Estimated by a model fitted to DFT

crystal; theory; remark; result
nickel nitride (0001)/niobium carbide (100) stack; surrogate r²SCAN+rVV10; -; work of separation (WoS) 3.48 J/m²
NbIr(100)/tantalum disulfide (0001) stack; surrogate r²SCAN+rVV10; -; work of separation (WoS) 2.99 J/m²
TiIr3(110)/lanthanum zirconate (110) stack; surrogate r²SCAN+rVV10; this method failed a lab check: work of separation; work of separation (WoS) 1.51 J/m²
diiron boride (101)/silicon(111) stack; surrogate r²SCAN+rVV10; this method failed a lab check: work of separation; work of separation (WoS) 3.34 J/m²
Ti3Se4(10-10)/lanthanum dihydride (111) stack; surrogate r²SCAN+rVV10; -; work of separation (WoS) 1.45 J/m²
gadolinium tantalate (010)/terbium oxytelluride (103) stack; surrogate r²SCAN+rVV10; -; work of separation (WoS) 0.99 J/m²
thallium(0001) deposited on bixbyite-structured indium oxide (110); surrogate r²SCAN+rVV10; this method failed a lab check: a work of adhesion's change between two substrates; interfacial cleavage energy 1.01 J/m²
magnesium(0001) deposited on Y-terminated yttrium diboride (11−21); surrogate r²SCAN+rVV10; this method has passed no lab check, and failed one on pairs that react; interfacial cleavage energy 1.27 J/m²
P4/nmm ZrS(001) on Immm RbO(013); surrogate r²SCAN+rVV10; this method failed a lab check: work of separation; work of separation (WoS) 0.25 J/m²
vanadium nitride (100)/iridium oxide (110) stack; surrogate r²SCAN+rVV10; -; work of separation (WoS) 2.62 J/m²
platinum ditelluride (0001)/zinc gallate (111) stack; surrogate r²SCAN+rVV10; this method failed a lab check: work of separation; work of separation (WoS) 0.83 J/m²
Pd5B2(201)/TbZn(111) stack; surrogate r²SCAN+rVV10; -; work of separation (WoS) 3.59 J/m²